Surrogate-model predictions

formula	theory	remark	ideal work of separation [J m-2]
C2/m NbTe2(10-1) on F-43m ZnS(100)	ML-r2SCAN+rVV10	this method failed a lab check: work of separation	0.3